README: all listed values are machine-learned estimates of what the stated method would give and should not be cited as calculations or measurements. Some random noise has been added.

Q: What is the ML-estimated r2SCAN segregation energy (minimum dopant energy over interface sites minus its energy within the semiconductor) for a single Sn atom replacing Si where ZrGe meets SiGe(001) (remark: an idealized interface)? A: -0.4 eV.
The table lists the ML-estimated r2SCAN solute segregation energy (energy with the dopant at its preferred interface site less that with it in the semiconductor) for an interface between Li and Si(111) containing substitutional Mg on the Si site (remark: an idealized interface) as -1.5 eV.
ML-estimated r2SCAN predicts the segregation energy (final minus initial energy as the dopant leaves the semiconductor interior for the best interface site) for substitutional Bi on the Si site at the interface of Mo on Si(001) (remark: an idealized interface) to be -0.6 eV.
Estimated segregation energy (best interface site versus semiconductor bulk, negative values favour pile-up) for one Au atom in an interstitial position at the Si(110) face beneath a layer of Mo3Si (remark: an idealized interface) (ML-estimated r2SCAN): -2.5 eV.
The short answer is that the ML-estimated r2SCAN segregation energy per dopant atom for a single B atom replacing Si at the junction of ScGa3 and Si(110) (remark: an idealized interface) is -1.7 eV.
For reference, the ML-estimated r2SCAN interfacial segregation energy for the Sn_Ge substitutional defect at an interface site in the Hf2Si/Ge(001) stack (remark: an idealized interface) is -0.4 eV.
Within the ML-estimated r2SCAN approximation, the segregation energy (minimum dopant energy over interface sites minus its energy within the semiconductor) for the Ge-on-Si substitution at the interface between GdSi2 and Si(110) (remark: an idealized interface) takes the value about -0.4 eV.
Method: ML-estimated r2SCAN; property: segregation energy per dopant atom; structure: an interface between Pt2Sn3 and Si(110) containing substitutional B (remark: an idealized interface); value: -0.2 eV.
The entry for an extra Ni atom between lattice sites at an interface site in the Y (hcp)/Si(110) stack (remark: an idealized interface) records the ML-estimated r2SCAN bulk-to-interface transfer energy (dopant energy at the best interface site minus that in the semiconductor) as -1.2 eV.
For Ga on a host lattice site where ZrNi3 (relaxed from COD 1523228) meets Si(001) (remark: an idealized interface), the ML-estimated r2SCAN segregation energy per dopant atom is -1.2 eV.
ML-estimated r2SCAN predicts the interfacial segregation energy (energy at the preferred interface site, taking the semiconductor interior as zero) for the Li_i defect where TiAl (L10) meets Si(111) (remark: an idealized interface) to be -0.9 eV.
Within the ML-estimated r2SCAN approximation, the segregation energy for the amorphous Ta0.7Ga0.3O2.2/Si(001) interface with In at a site normally held by Si (remark: an idealized interface; a learned potential made the glass) takes the value -0.03 eV.
Evaluating the bulk-to-interface transfer energy (dopant energy at the best interface site minus that in the semiconductor) for the RhGa/Si(001) heterointerface hosting In occupying one Si site (remark: an idealized interface) with ML-estimated r2SCAN gives -1.4 eV.
For a system consisting of the Au (fcc)/Ge(111) heterointerface hosting interstitial O (remark: an idealized interface), the ML-estimated r2SCAN segregation energy (energy change on moving the dopant from inside the semiconductor to its most stable interface site) is -0.3 eV.
ML-estimated r2SCAN | an interface between Ni3Ge and Si(001) containing the C_Si substitutional defect (remark: an idealized interface) | minimum segregation energy (interface minus semiconductor interior, at the most favourable site) | about -0.35 eV
With the ML-estimated r2SCAN functional, the interface segregation energy for one Bi atom in place of a host Si atom at the boundary between SiGe(110) and a film of Ir2Si (Co2Si type) (remark: an idealized interface) works out to -1.20 eV.
We report the ML-estimated r2SCAN segregation energy per atom (most stable interface position minus a position inside the semiconductor) for Si on the Ge sublattice placed at the CuAl2-on-Ge(110) interface (remark: an idealized interface) as about 0.0 eV.
